Estimated by a model fitted to DFT

Calculations on LuPd(100) (Pm3̄m) on a PtCoO₂(011̄2) (R3̄m) substrate with ML-estimated r2SCAN+rVV10 yield a work of separation of 3.95 J/m². Calculations on TiSi₂(010) (Cmcm) on a Lu₂O₃(100) (Ia3̄) substrate with ML-estimated r2SCAN+rVV10 (remark: this method failed a lab check: work of separation) yield a work of separation of 1.42 J/m². With ML-estimated r2SCAN+rVV10, we obtain for PdCoO₂(0001) (R3̄m) on a HfZrO₄(102̄) (P2₁) [ferroelectric hafnia (210)] substrate (remark: this method failed a lab check: work of separation) a work of separation of 2.21 J/m². Calculations on MoB(001) (I4₁/amd) on a Lu(101̄1) (P6₃/mmc) substrate with ML-estimated r2SCAN+rVV10 yield a work of separation of 3.81 J/m². With ML-estimated r2SCAN+rVV10, we obtain for SrSnO₃(001) (Pnma) on a SrZrO₃(110) (Pm3̄m) substrate a work of separation of 3.07 J/m². With ML-estimated r2SCAN+rVV10, we obtain for Ta₂Si(112) (I4/mcm) on a NiTiO₃(0001) (R3̄) substrate (remark: this method failed a lab check: work of separation) a work of separation of 2.75 J/m². Calculations on Ru₅Si₃(100) (Pbam) on a ScAl₃(100) (Pm3̄m) substrate with ML-estimated r2SCAN+rVV10 yield a work of separation of 4.29 J/m². Calculations on InS(010) (Pnnm) on a Cu₂S(102) (P4₃2₁2) substrate with ML-estimated r2SCAN+rVV10 yield a work of separation of 0.59 J/m². With ML-estimated r2SCAN+rVV10, we obtain for AlGaAs₂(100) (P4̄m2) [zincblende (110)] on a SiC(110) (F4̄3m) substrate a work of separation of 1.79 J/m². With ML-estimated r2SCAN+rVV10, we obtain for Cu₃Sn(100) (Pmmn) on a Hf(101̄1) (P6₃/mmc) substrate a work of separation of 3.41 J/m². Calculations on VB(010) (Cmcm) on a Pt(100) (Fm3̄m) substrate with ML-estimated r2SCAN+rVV10 yield a work of separation of 5.71 J/m². With ML-estimated r2SCAN+rVV10, we obtain for MoSi₂(101) (I4/mmm) on a CuAu(101) (P4/mmm) substrate a work of separation of 2.94 J/m². With ML-estimated r2SCAN+rVV10, we obtain for LiF(100) (Fm3̄m) on a Ba₂SnO₄(001) (I4/mmm) substrate a work of separation of 0.52 J/m². With ML-estimated r2SCAN+rVV10, we obtain for Pm-3m ZrRh3(100) on R-3c InF3(10-14) (remark: this method failed a lab check: work of separation) a work of separation of 2.6 J/m². Calculations on Pd(111) (Fm3̄m) on a KSmS₂(101̄4) (R3̄m) substrate with ML-estimated r2SCAN+rVV10 (remark: this method failed a lab check: work of separation) yield a work of separation of 1.5 J/m². Calculations on Nb₃Si₂(110) (P4/mbm) on a MgBr₂(0001) (P3̄m1) substrate with ML-estimated r2SCAN+rVV10 (remark: this method failed a lab check: work of separation) yield a work of separation of 0.4 J/m².